Machine-learning estimates, not calculations

ML-estimated r2SCAN run on 3C-SiC, diffusion of interstitial F, q=+1 finished: migration barrier = 2.4 eV
ML-predicted r2SCAN run on Si, diffusion of Si-site Bi via Si vacancies, q=0 finished: migration barrier = 1.94 eV
estimated HSE06 run on monoclinic Ga₂O₃, Ba–Mg defect pair (Ba_Ga–Mg_Ga) finished: binding energy for Ba_Ga⁰ + Mg_Ga⁻¹ → (Ba_Ga–Mg_Ga)⁻¹ (> 0 is attractive) = 0.32 eV
surrogate HSE06 run on C (space group Fd3̄m), Mg–Nb defect pair (Mg_C–Nb_C) finished: binding energy for Mg_C⁰ + Nb_C⁺¹ → (Mg_C–Nb_C)⁺¹ (> 0 is attractive) = 4.93 eV
ML-HSE06 run on beta-Si₃N₄, C–Sr defect pair (C_N–Sr_Si) (remark: shallow levels aren't counted) finished: acceptor ionization energy (0/−1) = 1.76 eV
ML-predicted HSE06 run on monoclinic ZrO₂, Ga–Cr defect pair (Ga_Zr–Crᵢ) finished: binding energy for EF at midgap (> 0 is attractive) = 1.23 eV
ML-r2SCAN run on ZnTe, diffusion of interstitial W, q=+3 finished: migration barrier = 1.51 eV
estimated HSE06 run on GaP, C–Nb defect pair (C_Ga–Nb_Ga) finished: binding energy for C_Ga⁺¹ + Nb_Ga⁺¹ → (C_Ga–Nb_Ga)⁺² (> 0 is attractive) = -0.04 eV
surrogate HSE06 run on zinc-blende SiGe (space group F-43m), S on Ge's site next to Sb on Si's site, an ordered alloy finished: binding energy for EF at the VBM (> 0 is attractive) = -0.39 eV
estimated HSE06 run on alpha-Al₂O₃ (space group R3̄c), Al–Sn defect pair (Al_O–Sn_Al) finished: binding energy for Al_O⁺⁵ + Sn_Al⁺¹ → (Al_O–Sn_Al)⁺⁶ (> 0 is attractive) = -1.89 eV
surrogate HSE06 run on tungstenite (WS₂) (space group P6₃/mmc), P–C defect pair (P_W–Cᵢ) finished: binding energy for P_W⁻¹ + Cᵢ⁺¹ → (P_W–Cᵢ)⁰ (> 0 is attractive) = 1.76 eV
ML-estimated HSE06 run on ZnO, Ge–Sb defect pair (Ge_Zn–Sb_Zn) (remark: shallow levels aren't counted) finished: (+5/+3) defect level above the top of the valence band = 0.85 eV
estimated HSE06 run on rutile SnO2 (space group P42/mnm), Mo on Sn's site next to N on O's site finished: binding energy for Mo_Sn⁺¹ + N_O⁻¹ → (Mo_Sn–N_O)⁰ (> 0 is attractive) = 1.11 eV
ML-r2SCAN run on rock salt TaC, diffusion of interstitial F finished: migration barrier = 1.43 eV
ML-estimated HSE06 run on 2H-WSe₂, Li–W defect pair (Liᵢ–Wᵢ) (remark: shallow levels aren't counted) finished: (+3/+2) defect level above the top of the valence band = 0.42 eV
surrogate HSE06 run on rutile GeO₂, substitutional As on the O site neighboring a vanadium interstitial finished: binding energy for As_O⁺¹ + vanadiumᵢ⁺³ → (As_O–vanadiumᵢ)⁺⁴ (> 0 is attractive) = 0.03 eV
surrogate HSE06 run on cubic Y2O3 (space group Ia-3), Al on Y's site next to Ga on O's site finished: binding energy for Al_Y⁰ + Ga_O⁺³ → (Al_Y–Ga_O)⁺³ (> 0 is attractive) = 2.17 eV
ML-predicted r2SCAN run on garnet Al₅Y₃O₁₂, diffusion of interstitial I, q=-1 finished: migration barrier = 1.09 eV
surrogate HSE06 run on rhombohedral AlLaO₃ (space group R3̄c), Hf–Na defect pair (Hf_Al–Naᵢ) finished: binding energy for Hf_Al⁺¹ + Naᵢ⁺¹ → (Hf_Al–Naᵢ)⁺² (> 0 is attractive) = -0.05 eV
surrogate HSE06 run on GaN, Y–vacancy defect pair (Y_Ga–V_Ga) finished: binding energy for Y_Ga⁰ + V_Ga⁻¹ → (Y_Ga–V_Ga)⁻¹ (> 0 is attractive) = 0.53 eV
ML-estimated HSE06 run on Ge, H–N defect pair (Hᵢ–Nᵢ) finished: binding energy for neutral pair from neutral constituents (> 0 is attractive) = 2.36 eV
estimated HSE06 run on monoclinic HfO₂, Hf–N defect pair (Hf_O–N_O) (remark: shallow levels aren't counted) finished: (−2/−3) defect level above the top of the valence band = 5.56 eV
ML-estimated HSE06 run on zircon-type HfSiO₄, Al–Cu defect pair (Al_Hf–Cu_Si) (remark: shallow levels aren't counted) finished: (+1/0) defect level above the top of the valence band = 0.36 eV
ML-estimated HSE06 run on rutile TiO₂ (space group P4₂/mnm), Te–Ni defect pair (Te_O–Niᵢ) (remark: shallow levels aren't counted) finished: (+8/+6) defect level above the top of the valence band = 0.62 eV